Properties predicted by machine learning for materials that may not exist

compound  space group  system  method  remark  result
PbBi2Se4 homobilayer  -  -  ML-r²SCAN+rVV10  this method failed a lab check  work of separation 0.294 J/m²
intermetallic RuAl6Ti3  P21/m  (10-1)-oriented surface  ML-DFT-r2SCAN  -  surface energy 1.66 J/m2